Surrogate-model predictions

Calculations on rhombohedral B<sub>6</sub>O(01-12) covered by orthorhombic Bi<sub>2</sub>SiO<sub>5</sub>(100) with ML-estimated r²SCAN+rVV10 yield an interfacial work of separation of 3.93 J/m^2. With ML-estimated r²SCAN+rVV10, we obtain for Sr(111) on Mo2N(100) (anti-anatase structure) (remark: this method has passed no lab check, and failed one on pairs that react) an interfacial work of separation of 1.76 J/m^2. With ML-estimated r²SCAN+rVV10, we obtain for tetragonal In(101) covered by hexagonal ZrNi<sub>3</sub>(10-11) an interfacial work of separation of 3.2 J/m^2. Calculations on Fm-3m ErSb(100) on I4/mmm Ba2PbO4(001) with ML-estimated r²SCAN+rVV10 (remark: this method failed a lab check: work of separation) yield an interfacial work of separation of 1.63 J/m^2. With ML-estimated r²SCAN+rVV10, we obtain for P6/mmm YGa2(0001) on Pm-3m PrHg(111) an interfacial work of separation of 2.18 J/m^2. Calculations on cubic MgPd(100) covered by tetragonal Ta<sub>3</sub>B<sub>2</sub>(100) with ML-estimated r²SCAN+rVV10 yield an interfacial work of separation of 4.61 J/m^2. Calculations on Fm-3m AcH2(110) on R-3c LaAlO3(10-14) with ML-estimated r²SCAN+rVV10 (remark: this method failed a lab check: work of separation) yield an interfacial work of separation of 1.17 J/m^2. Calculations on cubic AlSb(100) covered by hexagonal BaAgP(10-10) with ML-estimated r²SCAN+rVV10 yield an interfacial work of separation of 1.34 J/m^2. Calculations on tetragonal SnF<sub>4</sub>(001) covered by tetragonal TaNi<sub>2</sub>(112) with ML-estimated r²SCAN+rVV10 (remark: this method failed a lab check: work of separation) yield an interfacial work of separation of 1.89 J/m^2. Calculations on Ce(001)/baddeleyite-type HfO<sub>2</sub>(111) with ML-estimated r²SCAN+rVV10 (remark: this method failed a lab check: a work of adhesion's change between two substrates) yield an interfacial work of separation of 1.82 J/m^2. Calculations on orthorhombic PtSi(100) covered by orthorhombic BaPd(111) with ML-estimated r²SCAN+rVV10 yield an interfacial work of separation of 2.18 J/m^2. With ML-estimated r²SCAN+rVV10, we obtain for hexagonal La<sub>10</sub>Si<sub>8</sub>O<sub>3</sub>(10-10) covered by cubic TmIn<sub>3</sub>(100) an interfacial work of separation of 1.79 J/m^2.